# Machine-learning estimates for materials that may not exist (not simulated directly)

[ML-r2SCAN+rVV10] YScZrO5 (P1), (010) surface plane: ionization energy = 6.24 eV